Properties predicted by machine learning for materials that may not exist.

According to ML-DFT-r2SCAN, Pt2Fe2B (P4/mbm) has an elastic stiffness constant C12 of 170 GPa.